Estimates for ideal, clean interfaces

At the estimated r²SCAN+rVV10 level, Cmcm SrSn(001) on P63mc BeO(11-20) (remark: this method failed a lab check: work of separation) shows a work of separation per unit area of 0.37 J/m². At the estimated r²SCAN+rVV10 level, trigonal TiSe2 (0001) with a hexagonal SrAg5 (11-21) overlayer shows a work of separation per unit area of 1.13 J/m². According to estimated r²SCAN+rVV10, orthorhombic CuSe2 (010) with a cubic ThN (100) overlayer has a work of separation per unit area of 2.46 J/m². According to estimated r²SCAN+rVV10, P63/mmc MoS2(0001) on R-3 CaPtF6(11-20) has a work of separation per unit area of 0.33 J/m². According to estimated r²SCAN+rVV10, hexagonal TiB2 (0001) with an orthorhombic HfTe5 (021) overlayer has a work of separation per unit area of 3.25 J/m². At the estimated r²SCAN+rVV10 level, cubic SiC2N4 (100) with a NaCl-type InTe (100) overlayer (remark: this method failed a lab check: work of separation) shows a work of separation per unit area of 0.59 J/m². According to estimated r²SCAN+rVV10, cubic Ir (100) with a marcasite-type NiSb2 (010) overlayer has a work of separation per unit area of 2.93 J/m². According to estimated r²SCAN+rVV10, VC (110) with a W (110) overlayer (remark: this method has passed no lab check, and failed one on pairs that react) has an interface separation energy of 5.71 J/m². At the estimated r²SCAN+rVV10 level, monoclinic MoTe2 (001) with a hexagonal Co (0001) overlayer shows a work of separation per unit area of 1.27 J/m². At the estimated r²SCAN+rVV10 level, rhombohedral TlBiTe2 (10-14) with an orthorhombic VB (010) overlayer (remark: this method failed a lab check: work of separation) shows a work of separation per unit area of 2.44 J/m². At the estimated r²SCAN+rVV10 level, P6222 NbSi2(10-10) on P63/mmc Co(0001) shows a work of separation per unit area of 4.06 J/m². At the estimated r²SCAN+rVV10 level, cubic TiC (100) with an orthorhombic Zr3AlN (021) overlayer shows a work of separation per unit area of 3.45 J/m². At the estimated r²SCAN+rVV10 level, tetragonal ZnGa2Se4 (100) with a cubic LuMg (100) overlayer (remark: this method failed a lab check: work of separation) shows a work of separation per unit area of 2.47 J/m². At the estimated r²SCAN+rVV10 level, cubic ZrOS (100) with a monoclinic Ba2ZnO3 (001) overlayer shows a work of separation per unit area of 1.98 J/m². According to estimated r²SCAN+rVV10, hexagonal NbSe2 (0001) with a tetragonal Mo3B2 (110) overlayer has a work of separation per unit area of 2.39 J/m². At the estimated r²SCAN+rVV10 level, cubic MgAg (100) with a cubic Fe (110) overlayer shows a work of separation per unit area of 2.83 J/m². According to estimated r²SCAN+rVV10, trigonal MgO2H2 (0001) with a rhombohedral Sb2Te3 (0001) overlayer has a work of separation per unit area of 0.22 J/m². At the estimated r²SCAN+rVV10 level, Im-3m W(100) on P-3m1 CaI2(0001) (remark: this method failed a lab check: work of separation) shows a work of separation per unit area of 0.5 J/m². At the estimated r²SCAN+rVV10 level, ilmenite-type CaSnO3 (01-12) with a body-centered cubic W (110) overlayer (remark: this method failed a lab check: work of separation) shows a work of separation per unit area of 2.28 J/m². According to estimated r²SCAN+rVV10, trigonal Te (10-10) with an orthorhombic Cu2GeTe3 (010) overlayer (remark: this method failed a lab check: work of separation) has a work of separation per unit area of 0.45 J/m². According to estimated r²SCAN+rVV10, trigonal Pr2O2S (0001) with a cubic YPd3 (111) overlayer (remark: this method failed a lab check: work of separation) has a work of separation per unit area of 1.33 J/m². At the estimated r²SCAN+rVV10 level, NaCl-type LiI (100) with a L12 ScRh3 (110) overlayer (remark: this method failed a lab check: work of separation) shows a work of separation per unit area of 1.03 J/m². According to estimated r²SCAN+rVV10, hexagonal TlInS2 (0001) with a zircon-type HfSiO4 (100) overlayer has a work of separation per unit area of 0.3 J/m². At the estimated r²SCAN+rVV10 level, tetragonal Sr4As2O (110) with a full-Heusler Co2MnAl (111) overlayer (remark: this method failed a lab check: work of separation) shows a work of separation per unit area of 1.36 J/m².